Surrogate-model predictions

Q: What does estimated r2SCAN+rVV10 give for tetragonal ditantalum silicide (101)/orthorhombic dimolybdenum carbide (010)?
A: The interfacial work of separation is 4.9 J m⁻².

Task: estimate the estimated r2SCAN+rVV10 result for Fm-3m Ni(111) on P63/mmc BaAgSb(10-12) (remark: this method failed a lab check: work of separation).
Answer: interfacial work of separation 1.9 J m⁻²

Q: What does estimated r2SCAN+rVV10 give for orthorhombic iron diselenide (001)/orthorhombic bismuth oxysulfide (021)?
A: The interfacial work of separation is 0.6 J m⁻².

Q: What does estimated r2SCAN+rVV10 give for tetragonal tin(100)/hexagonal niobium diboride (101̄1)?
A: The interfacial work of separation is 1.5 J m⁻².

Q: What does estimated r2SCAN+rVV10 give for tetragonal pentaniobium trisilicide (101)/orthorhombic lanthanum indate (110) (remark: this method failed a lab check: work of separation)?
A: The interfacial work of separation is 2.7 J m⁻².

Task: estimate the estimated r2SCAN+rVV10 result for Cmcm ZrSi(010) on Fd-3m ZrW2(100).
Answer: interfacial work of separation 4.5 J m⁻²

Task: estimate the estimated r2SCAN+rVV10 result for orthorhombic LiC(011)/tetragonal platinum(II) sulfide (101).
Answer: interfacial work of separation 1.5 J m⁻²

Task: estimate the estimated r2SCAN+rVV10 result for hexagonal Ta₂AlC(0001)/cubic trinickel silicide (111).
Answer: interfacial work of separation 5.4 J m⁻²

Task: estimate the estimated r2SCAN+rVV10 result for cubic TbMg(110)/tetragonal NiSi₃P₄(102) (remark: this method failed a lab check: work of separation).
Answer: interfacial work of separation 2.5 J m⁻²

Task: estimate the estimated r2SCAN+rVV10 result for Cmcm ScGe2(021) on Pnnm CrB4(100).
Answer: interfacial work of separation 3.6 J m⁻²

Q: What does estimated r2SCAN+rVV10 give for hexagonal sodium phosphide (0001)/cubic boron nitride (110)?
A: The interfacial work of separation is 0.7 J m⁻².

Q: What does estimated r2SCAN+rVV10 give for cubic silver(110)/tetragonal barium titanate (100) (remark: this method failed a lab check: work of separation)?
A: The interfacial work of separation is 1.1 J m⁻².

Q: What does estimated r2SCAN+rVV10 give for monoclinic Nb₂Se₃(101̄)/hexagonal zinc oxide (101̄0) (remark: this method failed a lab check: work of separation)?
A: The interfacial work of separation is 0.6 J m⁻².

Task: estimate the estimated r2SCAN+rVV10 result for hexagonal manganese antimonide (101̄0)/cubic triiron aluminide (110).
Answer: interfacial work of separation 2.8 J m⁻²

Q: What does estimated r2SCAN+rVV10 give for cubic TaIr₃(111)/cubic rubidium fluoride (100) (remark: this method failed a lab check: work of separation)?
A: The interfacial work of separation is 0.5 J m⁻².

Task: estimate the estimated r2SCAN+rVV10 result for cubic YNi₂(111)/rhombohedral La₂GeI₂(0001) (remark: this method failed a lab check: work of separation).
Answer: interfacial work of separation 1 J m⁻²

Task: estimate the estimated r2SCAN+rVV10 result for ruthenium aluminide (110)/Sc-ended scandium diboride (112̄1) (remark: this method has passed no lab check, and failed one on pairs that react).
Answer: interfacial work of separation 2.8 J m⁻²

Q: What does estimated r2SCAN+rVV10 give for hexagonal magnesium(101̄1)/orthorhombic Ta₅B₆(010)?
A: The interfacial work of separation is 2.9 J m⁻².

Task: estimate the estimated r2SCAN+rVV10 result for Fm-3m Co(110) on I41/amd NbBO4(110) (remark: this method failed a lab check: work of separation).
Answer: interfacial work of separation 1.6 J m⁻²

Task: estimate the estimated r2SCAN+rVV10 result for orthorhombic Ir₂Si(100)/hexagonal ruthenium(101̄1).
Answer: interfacial work of separation 4.8 J m⁻²

Q: What does estimated r2SCAN+rVV10 give for trigonal titanium diselenide (0001)/silicon carbide (111)A (F4̄3m) (remark: this method failed a lab check: work of separation)?
A: The interfacial work of separation is 1.3 J m⁻².

Task: estimate the estimated r2SCAN+rVV10 result for tetragonal zinc indium selenide (100)/cubic aluminum arsenide (110).
Answer: interfacial work of separation 0.6 J m⁻²

Q: What does estimated r2SCAN+rVV10 give for P42/mnm RuO2(101) on Pm-3m RuAl(110)?
A: The interfacial work of separation is 3.1 J m⁻².

Task: estimate the estimated r2SCAN+rVV10 result for cubic AuZn(110)/tetragonal Ta₅Ge₃(110).
Answer: interfacial work of separation 3.2 J m⁻²

Q: What does estimated r2SCAN+rVV10 give for hexagonal cadmium selenide (101̄0)/tetragonal barium ditelluride (100)?
A: The interfacial work of separation is 0.8 J m⁻².

Q: What does estimated r2SCAN+rVV10 give for trigonal BaMg₂P₂(0001)/tetragonal SrZnF₄(112)?
A: The interfacial work of separation is 0.9 J m⁻².

Q: What does estimated r2SCAN+rVV10 give for P63/mmc Tb(0001) on R-3m MoB2(10-14)?
A: The interfacial work of separation is 3.9 J m⁻².

Task: estimate the estimated r2SCAN+rVV10 result for tantalum nitride (112̄0) (P6̄m2)/orthorhombic lanthanum yttrium oxide (110) (remark: this method failed a lab check: work of separation).
Answer: interfacial work of separation 2.2 J m⁻²

Task: estimate the estimated r2SCAN+rVV10 result for P63/mmc Ru(0001) on P212121 ZnO2H2(001) (remark: this method failed a lab check: work of separation).
Answer: interfacial work of separation 1.4 J m⁻²

Task: estimate the estimated r2SCAN+rVV10 result for NiAl(110) on TaN-ended TaN(0001) (ε-TaN structure) (remark: this method has passed no lab check, and failed one on pairs that react).
Answer: interfacial work of separation 2.2 J m⁻²

Q: What does estimated r2SCAN+rVV10 give for hexagonal niobium nitride (101̄0)/cubic lithium bromide (100) (remark: this method failed a lab check: work of separation)?
A: The interfacial work of separation is 0.3 J m⁻².

Task: estimate the estimated r2SCAN+rVV10 result for tetragonal CuAu(001)/rhombohedral boron subphosphide (101̄1) (remark: this method failed a lab check: work of separation).
Answer: interfacial work of separation 3 J m⁻²